Estimates, from a fitted model

Columns: ML-estimated Poisson's ratio; ML-estimated melting temperature T_m [K]; ML-estimated compression modulus [GPa]; ML-estimated thermal conductivity [W m⁻¹ K⁻¹]; ML-estimated shear modulus [GPa]
AlSc3CN: 0.19 2154 134 20.5 103
Er2ZnAl2O7: 0.28 1970 181 3.34 90
Ta2Ti3O3N2: 0.27 2290 248 11.1 136
Mn2BaH14N2 (space group No. 30): 0.27 604 26.2 2.00 16.5
Mg0.15Nb0.85C0.87: 0.22 2879 252 21.4 171
Zr0.8Rh0.2Al3: 0.22 1659 106 20.5 75
Ho0.08Zr0.92O1.971: 0.31 2486 184 3.45 85
Ca3.45Er1.55Ge4 (space group Pnma): 0.22 1670 60 5.0 38.4